Surrogate-model predictions

{"formula": "2H-WS2", "sg": "P63/mmc", "case": "F on S's site next to a vacancy of W", "xc": "estimated HSE", "remark": "shallow levels aren't counted", "double acceptor level (2-/-) above Ev [eV]": 0.92}